Estimated by a model fitted to DFT

Within ML-HSE06, P at an O site next to a K interstitial in wurtzite BeO is found to have a binding energy for E_F pinned at the conduction band's bottom of 0.36 eV.

Within surrogate HSE06, substitutional Li on the Al sublattice beside Ge substituting for Al in alpha-Al2O3 (space group R-3c) is found to have a binding energy with the Fermi level at the conduction band's bottom of -1.28 eV.